Machine-learning estimates for real and hypothetical materials

When a neutral vacancy on the Cu sublattice in DyCu2Al3 (P6/mmm, no. 191) (Cu-rich) is calculated with ML-r2SCAN, the defect formation energy is 1.10 eV.
When a neutral vacancy on the Ru sublattice in Ru2Zn11 (I-43m, no. 217) (Ru-rich) is calculated with ML-r2SCAN, the defect formation energy is 1.37 eV.
We ran ML-r2SCAN on a neutral vacancy on the O sublattice in Ti3WO8 (Immm, no. 71) (O-rich) and found that its defect formation energy is 5.47 eV.
When a neutral O vacancy in Mg2Sc4SbAs3Ru6O24 (P-1) (O-rich) is calculated with ML-r2SCAN, the defect formation energy is 3.17 eV.
When a neutral vacancy on the B sublattice in Sb7BN8 (Cm, no. 8) (B-rich) is calculated with ML-r2SCAN, the defect formation energy is 5.31 eV.
We ran ML-r2SCAN on a neutral N vacancy in Al2CmN3 (Cmc21) (N-rich) and found that its defect formation energy is 4.36 eV.
We ran ML-r2SCAN on a neutral vacancy on the Am sublattice in CuAmO2 (R-3m, no. 166) (Am-rich) and found that its defect formation energy is 5.71 eV.
We ran ML-r2SCAN on a neutral vacancy on the Y sublattice in Ca5Y6C30I4 (R-3m, no. 166) (Y-rich) and found that its defect formation energy is 3.83 eV.
We ran ML-r2SCAN on a neutral Mg vacancy in Mg14CaCuO16 (P4/mmm) (Mg-rich) and found that its defect formation energy is 5.30 eV.
We ran ML-PBEsol on a neutral vacancy on the Li sublattice in Li3Cd2NbO6 (Fddd, no. 70) (Li-rich) and found that its defect formation energy is 4.28 eV.
We ran ML-r2SCAN on a neutral vacancy on the Zn sublattice in Ti2Zn2Ga4Fe3Rh5 (P4/mmm, no. 123) (Zn-rich) and found that its defect formation energy is 1.08 eV.
When a neutral vacancy on the Fe sublattice in NbFe6Ti6 (P6/mmm, no. 191) (Fe-rich) is calculated with ML-r2SCAN, the defect formation energy is 2.17 eV.